Rough figures, taken from calculations and perturbed at random

With approximate HSE06, we obtain for the La_Hf-V_O pair in hafnon, HfSiO4 a transition level below conduction band (-1/-2) of 0.77 eV.